Machine-learning estimates for materials that may not exist.

Formula & Symmetry & Method & Energy offset between the first and second valence bands [eV] \\
\hline
C$_{10}$K$_{7}$BrN$_{2}$O$_{2}$ & P$\bar{1}$, triclinic & ML-r²SCAN+rVV10 & 0.004 \\
Tl$_{10}$Na$_{3}$K$_{3}$P$_{8}$S$_{24}$ & Cmcm, orthorhombic & ML-r²SCAN+rVV10 & 0.002 \\
Sr2HgSbP & Cmc21 & ML-r²SCAN+rVV10 & 0.120 \\
sodium aluminum niobium oxide (NaAlNb$_{2}$O$_{7}$) & P2$_{1}$, monoclinic & ML-r2SCAN & 0.004 \\